Q: What does ML-r²SCAN give for Cu2Al2Te3S [Pnnm]?
A: The lattice contribution to the thermal conductivity at 300 K (directional average, single isotope per element, r2SCAN + BTE) is 4 W/(m K).

Q: What does ML-r²SCAN give for tetragonal Na2ZnGeSe4 [I-4] (T = 300 K)?
A: The lattice contribution to thermal conductivity in the isotopically pure limit is 0.8 W/(m K).

Task: estimate the ML-r²SCAN result for tetragonal ordered Cd0.5Zn0.5S [P-4m2] (T = 300 K).
Answer: lattice contribution to thermal conductivity in the isotopically pure limit 15 W/(m K)

Q: What does ML-r²SCAN give for Ba3Sr7Hf4Zr4O26 [Amm2] (at 300 K)?
A: The lattice contribution to thermal conductivity in the isotopically pure limit is 2.6 W/(m K).

Q: What does ML-r²SCAN give for rhombohedral Mg2ScN2H [R3m]?
A: The lattice contribution to the thermal conductivity at 300 K (directional average, single isotope per element, r2SCAN + BTE) is 23 W/(m K).

Q: What does ML-r²SCAN give for tetragonal Ti3Pt4Sb4 [I-42m] (T = 300 K)?
A: The lattice contribution to thermal conductivity in the isotopically pure limit is 12 W/(m K).

Task: estimate the ML-r2SCAN+U result for RaV(SeO4)2 [R-3] (at 300 K).
Answer: lattice contribution to thermal conductivity in the isotopically pure limit 2.2 W/(m K)

Task: estimate the ML-r²SCAN result for CaBiRuO6 [P-31c] (at 300 K).
Answer: lattice contribution to thermal conductivity in the isotopically pure limit 6 W/(m K)

Task: estimate the ML-r2SCAN+rVV10 result for rhombohedral Cs2BaBeSnSe6 [R-3] (temperature: 300).
Answer: lattice contribution to the thermal conductivity at 300 K (directional average, single isotope per element, r2SCAN + BTE) 0.4 W/(m K)

Q: What does ML-r²SCAN give for trigonal KWO3F [P321]?
A: The lattice contribution to the thermal conductivity at 300 K (directional average, single isotope per element, r2SCAN + BTE) is 1.1 W/(m K).

Task: estimate the ML-r2SCAN+rVV10 result for hexagonal Cd3As2P [P-62m].
Answer: lattice contribution to the thermal conductivity at 300 K (directional average, single isotope per element, r2SCAN + BTE) 1.6 W/(m K)

Task: estimate the ML-r²SCAN result for Cu2Fe2TeSe3 [C2] (at 300 K).
Answer: lattice contribution to thermal conductivity in the isotopically pure limit 5 W/(m K)

Task: estimate the ML-r2SCAN+rVV10 result for monoclinic Y2Cl3 [C2/m] (T = 300 K).
Answer: lattice contribution to thermal conductivity in the isotopically pure limit 4 W/(m K)

Q: What does ML-r²SCAN give for monoclinic CoSb4O9 [P2/c]?
A: The lattice contribution to the thermal conductivity at 300 K (directional average, single isotope per element, r2SCAN + BTE) is 4 W/(m K).

Q: What does ML-r²SCAN give for orthorhombic Y6Zr2TiS15 [Pbam] (T = 300 K)?
A: The lattice contribution to thermal conductivity in the isotopically pure limit is 2.1 W/(m K).

Task: estimate the ML-r2SCAN+rVV10 result for orthorhombic MgScAlS4 [Imma].
Answer: lattice contribution to the thermal conductivity at 300 K (directional average, single isotope per element, r2SCAN + BTE) 11 W/(m K)

Q: What does ML-r²SCAN give for trigonal SrCaYWO6 [P-3m1] (T = 300 K)?
A: The lattice contribution to thermal conductivity in the isotopically pure limit is 2.8 W/(m K).

Q: What does ML-r²SCAN give for trigonal CaGaIO6 [P-31c] (T = 300 K)?
A: The lattice contribution to thermal conductivity in the isotopically pure limit is 9 W/(m K).

Q: What does ML-r2SCAN+U give for monoclinic EuAsO2Cl [P2_1/m] (T = 300 K)?
A: The lattice contribution to thermal conductivity in the isotopically pure limit is 1.6 W/(m K).

Q: What does ML-r2SCAN+rVV10 give for monoclinic ZnIn2S4 [P2/m] (T = 300 K)?
A: The lattice contribution to thermal conductivity in the isotopically pure limit is 4 W/(m K).

Q: What does ML-r²SCAN give for Ge2Ta2O9 [C2/m] (temperature: 300)?
A: The lattice contribution to the thermal conductivity at 300 K (directional average, single isotope per element, r2SCAN + BTE) is 12 W/(m K).

Q: What does ML-r2SCAN+U give for monoclinic PdS2F6 [C2] (T = 300 K)?
A: The lattice contribution to thermal conductivity in the isotopically pure limit is 1.1 W/(m K).

Q: What does ML-r2SCAN+rVV10 give for Cs2TeBr6 [Fm-3m] (at 300 K)?
A: The lattice contribution to thermal conductivity in the isotopically pure limit is 0.5 W/(m K).

Task: estimate the ML-r2SCAN+rVV10 result for orthorhombic CaZnSe2 [Pmn2_1].
Answer: lattice contribution to the thermal conductivity at 300 K (directional average, single isotope per element, r2SCAN + BTE) 3.0 W/(m K)